Values estimated by a neural network for real and hypothetical materials (not calculations)

We ran ML-r2SCAN on Hf3Nb2Si3 (P63/mcm) and found that its lowest plasmon frequency is 19.3 eV.